Approximate values from a learned model for materials that may not exist.

| compound | functional | remark | density [g/cm³] |
|---|---|---|---|
| amorphous Mg51Nb49 oxide | ML-r²SCAN+rVV10 | a learned potential made the glass | 4.27 |
| amorphous Pd68Te32 oxide | ML-r²SCAN+rVV10 | a learned potential made the glass | 5.80 |
| amorphous Fe0.86Zr0.14 | ML-DFT (r2SCAN) | a learned potential made the glass | 7.51 |
| amorphous Sn46Zn27Ga27 oxide | ML-r²SCAN+rVV10 | a learned potential made the glass | 6.10 |
| amorphous Sb5Si95 | ML-r²SCAN+rVV10 | a learned potential made the glass | 3.74 |
| amorphous W56B34Mo10 | ML-DFT (r2SCAN) | a learned potential made the glass | 15.34 |
| amorphous zirconium hafnium oxynitride (Zr0.76Hf0.24O1.455N0.364) | ML-r²SCAN+rVV10 | a learned potential made the glass | 6.58 |
| amorphous Al0.93Hf0.07Ox | ML-r²SCAN+rVV10 | a learned potential made the glass | 3.79 |
| amorphous Fe0.74B0.26 | ML-DFT (r2SCAN) | a learned potential made the glass | 7.25 |
| amorphous Y44Zr32Nb14Mg10 oxide | ML-r²SCAN+rVV10 | a learned potential made the glass | 5.16 |
| amorphous Al41B35Te24 oxynitride with 20% N | ML-r²SCAN+rVV10 | a learned potential made the glass | 3.65 |
| amorphous Ti83Ba17 oxide | ML-r²SCAN+rVV10 | a learned potential made the glass | 4.26 |